{"formula": "triclinic Hf3BeV2P3Pd4", "sg": "P1", "xc": "ML-r²SCAN", "permittivity at 633 nm (ε1)": 7}
{"formula": "Zr21TiIrPt2Rh9", "sg": "C2/m", "xc": "ML-r²SCAN", "interband ε2 (1.5 eV)": 31}
{"formula": "tetragonal AgTlSnS4", "sg": "I-4", "xc": "ML-r²SCAN+rVV10 and r²SCAN", "largest clamped film e31f [C/m²]": 0.5}
{"formula": "orthorhombic Ca3Al2N4", "sg": "Pnnm", "xc": "ML-HSE06", "predicted least direct gap [eV]": 3.3}
{"formula": "tetragonal Ba2GaGe2", "sg": "I4mm", "xc": "ML-r²SCAN", "elastic constant (C13) [GPa]": 21}
{"formula": "rhombohedral Fe8Si", "sg": "R-3", "xc": "ML-r²SCAN", "resistivity times mean free path along best axis [×10⁻¹⁶ Ω m²]": 11}
{"formula": "GaSb/InGaSb (37.5% In) heterostructure, coherently strained to (001)-oriented InP", "xc": "ML-HSE06 with spin–orbit coupling", "predicted first layer's gap [eV]": 0.7}
{"formula": "Ta5Zn4Ru", "sg": "P4/mmm", "xc": "ML-r²SCAN", "interband ε2 (5 eV)": 11}
{"formula": "orthorhombic CdFe2OTe3", "sg": "Pmc2_1", "case": "(010) slab", "xc": "ML-r²SCAN", "predicted gap at face [eV]": 0.3}
{"formula": "trigonal W3MoSe2S6", "sg": "P3m1", "xc": "ML-r²SCAN+rVV10", "vibrational free energy (1000 K) [meV/atom]": -281}
{"formula": "rhombohedral Be2Al3As3S2", "sg": "R3m", "xc": "ML-r²SCAN", "net moment [μB per atom]": 0.00}
{"formula": "rhombohedral LaPd2Sb", "sg": "R-3m", "xc": "ML-r²SCAN", "interband ε2 (0.75 eV)": 23}
{"formula": "Sc5Ir3O", "sg": "P63/mcm", "xc": "ML-r²SCAN", "wavelength (dip in reflectance) [nm]": 533}
{"formula": "rhombohedral ZnAlSbTe", "sg": "R3m", "case": "Se on the Sb site, under the most favorable growth conditions for the defect", "xc": "ML-r²SCAN+rVV10 with HSE06 band edges", "remark": "further charges may be stable", "formation energy with Fermi level at valence band top (charge 0) [eV]": 1.9}
{"formula": "AsAg2", "sg": "C2/m", "xc": "ML-r²SCAN", "resistivity times mean free path along worst axis [×10⁻¹⁶ Ω m²]": 33}
{"formula": "Pb(111) on MoB2(10−14) (rhombohedral MoB2 structure)", "xc": "ML-r²SCAN+rVV10", "remark": "this method failed a lab check", "work of adhesion (at most twice the metal's surface energy) [J/m²]": 0.9}